Task: estimate the ML-r²SCAN result for neutral V<sub>Te</sub> in Ca<sub>3</sub>MgTe<sub>4</sub> (#166) (Te-rich).
Answer: ΔE<sub>f</sub> 4.21 eV

Task: estimate the ML-r²SCAN+rVV10 with HSE06 band edges result for CuZn(110) on NaCl(110) (rock salt structure).
Answer: n-type Schottky barrier height 2.98 eV

Q: What does an ML model of a dielectric-dependent hybrid with spin–orbit coupling give for NaTa0.25Nb0.75O3/LaAl0.75Lu0.25O3 on SrTiO3(001) (remark: this method failed a lab check)?
A: The valence band discontinuity ΔE<sub>v</sub> (positive if higher in NaTa<sub>0.25</sub>Nb<sub>0.75</sub>O<sub>3</sub>) is -0.29 eV.

Task: estimate the ML-r²SCAN with HSE06 band edges result for As<sub>V</sub> in magnesium pyrovanadate (Mg<sub>2</sub>V<sub>2</sub>O<sub>7</sub>) (#2) (in the growth that favours it most) (remark: further charges may be stable).
Answer: formation energy with the Fermi level at midgap 0.52 eV

Task: estimate the ML-r²SCAN result for Zr4In2Ga2RuAu2 (Pmmm).
Answer: B<sub>0</sub> 128 GPa

Task: estimate the ML-r²SCAN result for amorphous SiO2/HfO2 with an oxide layer of 50% Li and 50% Sc (remark: a learned potential made the glass; this method failed a lab check; the HfO2 is largely crystalline).
Answer: threshold voltage shift ΔV<sub>th</sub> -0.590 V

Task: estimate the ML-r²SCAN+rVV10 result for the (310) surface of Zr9In3Fe8N4 (Pm-3m).
Answer: WF 3.68 eV

Q: What does ML-r²SCAN give for a neutral O vacancy in SnHfSeO6 (P312) (O-rich)?
A: The ΔE<sub>f</sub> is 2.76 eV.

Task: estimate the ML-r²SCAN result for LaScC (#225).
Answer: B<sub>0</sub> 72 GPa

Q: What does ML-r²SCAN+rVV10 with HSE06 band edges give for P63/mmc MoS2(0001) on I4/mmm Ba2SnO4(001)?
A: The valence band discontinuity ΔE<sub>v</sub> (positive if higher in MoS<sub>2</sub>) is -0.05 eV.

Q: What does ML-r²SCAN+rVV10 give for La(CN<sub>2</sub>)F (#11)?
A: The shear modulus is 40.5 GPa.

Task: estimate the ML-HSE06 with spin–orbit coupling result for AlAs0.6875P0.3125/In0.125Al0.1875Ga0.6875As0.75Sb0.25 on GaAs(001) (remark: this method failed a lab check).
Answer: conduction band discontinuity ΔE<sub>c</sub> (positive if higher in In<sub>0.125</sub>Al<sub>0.1875</sub>Ga<sub>0.6875</sub>As<sub>0.75</sub>Sb<sub>0.25</sub>) 0.18 eV